Estimated by a model fitted to DFT

surrogate r2SCAN+rVV10 predicts that a Ca (001) coating on TaN-terminated TaN (11−21) (ε-TaN type) (remark: this method has passed no lab check, and failed one on pairs that react) has a work of separation of 1.95 J/m². surrogate r2SCAN+rVV10 gives LuPd (110) (Pm-3m) on top of Ag2SeO4 (011) (Fddd) (remark: this method failed a lab check: work of separation) a work of separation of 3.34 J/m². surrogate r2SCAN+rVV10 gives P-6m2 WN(10-10) on Fm-3m ZrO2(110) (remark: this method failed a lab check: work of separation) a work of separation of 0.84 J/m². surrogate r2SCAN+rVV10 predicts that LaH2 (111) (Fm-3m) on top of AgInS2 (101) (I-42d) (remark: this method failed a lab check: work of separation) has a work of separation of 1.98 J/m². surrogate r2SCAN+rVV10 predicts that P63/mmc Ho(10-10) on P63/mmc NiSb(10-11) has a work of separation of 3.35 J/m². surrogate r2SCAN+rVV10 gives a Re (0001) coating on rhombohedral MoB2-type MoB2 (10−14) (remark: this method has passed no lab check, and failed one on pairs that react) a work of separation of 4.42 J/m². surrogate r2SCAN+rVV10 predicts that VB (010) (Cmcm) on top of Y2C3 (100) (I-43d) has a work of separation of 3.51 J/m². surrogate r2SCAN+rVV10 gives Fm-3m Ir(100) on Cmce BaB2Se6(001) (remark: this method failed a lab check: work of separation) a work of separation of 1.96 J/m². surrogate r2SCAN+rVV10 gives I4/mmm WSi2(110) on Pm-3m HfRu(100) a work of separation of 4.84 J/m². surrogate r2SCAN+rVV10 predicts that Fm-3m Cu(100) on I4/mmm CaO2(001) (remark: this method failed a lab check: work of separation) has a work of separation of 3.19 J/m². surrogate r2SCAN+rVV10 predicts that CuAl2 (101) (I4/mcm) on top of YSb (100) (Fm-3m) has a work of separation of 1.22 J/m². surrogate r2SCAN+rVV10 gives YSi2 (11-20) (P6/mmm) on top of HoRh (100) (Pm-3m) a work of separation of 3.8 J/m².